ML-DFT (r2SCAN) predicts that the (011) surface of InSeS [P-1] has an IP of 6.08 eV.

ML-r²SCAN+rVV10 gives Mo₃SnBa₄Se₉ [P2₁2₁2] (remark: without LO-TO splitting) a highest optical phonon frequency at Γ of 307 cm-1.

ML-DFT (r2SCAN) gives the Sb₃Ru/a-ZrO₂ interface (remark: a learned potential made the glass; this method failed a lab check) an effective work function of 4.69 eV.

ML-DFT (r2SCAN) predicts that VBO3 [R3c] has an electronic dielectric constant of 5.08.